All results below come from a machine-learned surrogate that estimates what the named method would give; none is a calculation or measurement. Some random noise has been added.

For the relaxed separation energy per unit area of W(110) on N-ended TaN(11-21) (ε-TaN type) with 1.4e15 atoms/cm² of F trapped beneath the film (remark: this method has passed no lab check, and failed one on pairs that react), ML-r2SCAN+rVV10 yields about 0.4 J m-2.
For a layer of Pd(111) on a substrate of spinel-type MgAl2O4(001) with F at a coverage of 2/3 ML sandwiched between them (remark: not checked against measurements), ML-DFT-r2SCAN gives the interfacial work of separation (both surfaces relaxed, impurity retained by the one that binds it more strongly) as 0.7 J m-2.
What does ML-r2SCAN+rVV10 give for the relaxed work of adhesion of Pt(111) on pseudobrookite-type Ta3N5(110) with B at a coverage of 0.94 ML between them (remark: this method failed its lab check)? 2.2 J m-2.
The segregation energy per dopant atom obtained with ML-DFT-r2SCAN for an extra Mo atom between lattice sites located at the Ge(110)/YNi boundary (remark: an idealized interface) is -3.4 eV.
The entry for the Ca-Ca pair (Ca(Ge)–Ca(Ge)) in diamond-cubic germanium (Fd3̄m, #227) records the ML-DFT-HSE06 binding energy (positive if they attract) (between neutral defects) as 2.1 eV.
Density functional theory with ML-r2SCAN+rVV10 puts the relaxed work of separation for the Ru(0001)/Zr-ended orthorhombic perovskite-type CaZrO3(010) boundary decorated with 6.2 O atoms per square nanometre (remark: this method failed a lab check: a work of adhesion's change between two substrates) at 1.1 J m-2.
Checked the ML-DFT-HSE06 binding energy E_b (neutral defects, isolated defects minus complex) for the As–Cd complex (As_N–Cd_Ga) in wurtzite GaN (P6_3mc) and got 0.9 eV.
ML-DFT-HSE06 E$_b$ (neutral pair from neutral constituents, > 0 is attractive) for a Cr–P defect pair ($\mathrm{Cr_{Al}}$–$\mathrm{P_{Al}}$) in alpha-Al$_2$O$_3$: 1.50 eV.
The value we adopt for the ML-DFT-HSE06 stepwise interstitial binding energy of a vacant site bordered by one Sn in substitutional positions in silicon-I after capturing an extra H atom between lattice sites (remark: all defects neutral) is about 2.0 eV.
The binding energy (positive if they attract) (between neutral defects) for a substitutional Pt dopant next to a substitutional S dopant in Si-I, according to ML-DFT-HSE06, is 1.62 eV.
The ML-DFT-HSE06 total association energy (energy released when the vacancy and all dopants come together, all species neutral) for the vacancy-centred BC3V cluster in germanium is 0.7 eV.
The table lists the ML-DFT-r2SCAN relaxed work of separation (cost per unit area of detaching the film, with the impurity on the more favourable face) for the Co(0001)/ZrO2(101) (tetragonal zirconia type) interface with N at 2.2 atoms per nm² (remark: not checked against measurements) as 1.4 J m-2.
